Properties predicted by machine learning for materials that may not exist (not simulated directly).

triclinic MgGaAt5 in P-1, temperature: 300 | ML-r2SCAN | mean lattice thermal conductivity with one isotope of each element at 300 K by the Boltzmann equation in r2SCAN: 0.4 W/(m K)
YO2 in P3121 | ML-HSE06 | predicted band gap: 5.7 eV
Si(111) [Fd-3m] with a Mo2C(111) [Pbcn] overlayer | ML-r2SCAN+rVV10 with HSE06 band edges (remark: this method failed a lab check) | electron barrier: 0.4 eV
BaHfxGe1−xO3 (x = 0.75)/LaAlxY1−xO3 (x = 0.5) heterojunction grown on K0.5Ag0.5TaO3(001) | an ML model of a dielectric-dependent hybrid + SOC (remark: this method failed a lab check) | hole barrier from the first layer into the second: -0.3 eV
IrTe2–monolayer PtSe2 interface | ML-r2SCAN+rVV10 | unrelaxed work of separation: 0.4 J/m²
rhombohedral CdMnSn2O6 in R3 | ML-HSE06 | predicted band gap: 1.8 eV
monoclinic SrTaF7 in P2_1/m, Ti_Ta | ML-HSE06 (remark: further charges may be stable) | transition level above valence band (0/-1): 2.0 eV
orthorhombic Ca2SnO4 in Cmmm, (110)-oriented surface | ML-r2SCAN | adsorption energy of H by r2SCAN: 0.3 eV
orthorhombic Cs3SrPtBi in Pmn2_1 | ML-HSE06 | electronic permittivity: 6.8
BaInSeF4 in Fdd2, (100) surface, from the bulk band edges | ML-HSE06 | ionization potential: 6.1 eV
Nb2CS2–monolayer MoSi2N4 interface | ML-r2SCAN+rVV10 | unrelaxed work of separation: 0.3 J/m²
amorphous In44Zn25Zr22Mg9 oxide | ML-r2SCAN+rVV10 (remark: a learned potential made the glass) | density: 6.0 g/cm³
LaxBi1−xAlO3 (x = 0.5)/LaScO3 heterojunction grown on La0.5Bi0.5AlO3(001) | an ML model of a dielectric-dependent hybrid + SOC (remark: this method failed a lab check) | electron barrier from the first layer into the second: 1.8 eV
BiGaO3/SrHf0.5Sn0.5O3 on CaZrO3(001) | an ML model of a dielectric-dependent hybrid + SOC (remark: this method failed a lab check) | electron barrier from the first layer into the second: 2.3 eV
monoclinic AgHgGe3P5 in C2, (40-1)-oriented surface | ML-r2SCAN | ionization potential: 5.2 eV
Fm-3m KCl(110) on Fm-3m BaS(100) | ML-r2SCAN+rVV10 with HSE06 band edges | valence offset (film less substrate): -2.4 eV
trigonal Mg2Al2Se5 in P-3m1 | ML-r2SCAN+rVV10 (remark: without LO-TO splitting) | highest zone-center phonon frequency: 478 cm⁻¹
triclinic C14H14Cl2HgP2O in P-1 | ML-r2SCAN+rVV10 | mean electron effective mass: 4 electron masses
rhombohedral Na2CaMnCl6 in R3 | ML-r2SCAN+U | hole mass: 12 m_e
hexagonal DyZr5N6 in P6_3/mcm, (11-21)-oriented surface | ML-r2SCAN | surface energy: 2.1 J/m²
a-SiO2 covered by RuLa | ML-r2SCAN (remark: a learned potential made the glass; this method failed a lab check) | effective work function: 3.0 eV
monoclinic Sr2AlTaO6 in P2_1/c, 300 K | ML-r2SCAN | isotopically pure lattice thermal conductivity: 5 W/(m K)
La-terminated La2SiO5(010) with a Cu(001) overlayer | ML-r2SCAN+rVV10 with HSE06 band edges | electron barrier: 2.3 eV
SrHfO3/CaHfO3 on BaHf0.75Ti0.25O3(001) | an ML model of a dielectric-dependent hybrid + SOC (remark: this method failed a lab check) | hole barrier from the first layer into the second: -0.1 eV
a-ZrO2 covered by crystalline IrAlC2, with 7 interfacial O atoms per nm² | ML-r2SCAN (remark: a learned potential made the glass; this method failed a lab check) | effective work function: 4.1 eV
tetragonal AgZn2InSe4 in I-42m, single In ↔ Zn site swap, charge: 0 | ML-r2SCAN | energy to exchange two nearby atoms: 0.1 eV
amorphous zinc tin gallium oxide (Sn/(Zn+Sn+Ga) = 0.18, Ga/(Zn+Sn+Ga) = 0.07) | ML-r2SCAN+rVV10 (remark: a learned potential made the glass) | formation energy: -1.6 eV/atom
monoclinic Ca3Al2N4 in C2/c, Si_Al | ML-HSE06 (remark: further charges may be stable) | transition level above valence band (0/-1): 3.7 eV
a-Ti-Si-O (cation ratio Ti:Si = 66:34) | ML-r2SCAN (remark: a learned potential made the glass) | formation energy: -2.9 eV/atom
BaxPb1−xHfO3 (x = 0.5)/BaxPb1−xZrO3 (x = 0.5) heterojunction grown on NdGaO3(001) | an ML model of a dielectric-dependent hybrid + SOC (remark: this method failed a lab check) | electron barrier from the first layer into the second: 0.1 eV
tetragonal Cd2OSe in I-42d, Sn_Cd, growth conditions most conducive to defect formation | ML-r2SCAN with HSE06 band edges (remark: further charges may be stable) | formation energy with Fermi level in mid gap: -0.4 eV
tetragonal MgFeCoP2 in I-4m2, (100)-oriented surface | ML-r2SCAN | adsorption energy of H by r2SCAN: -0.6 eV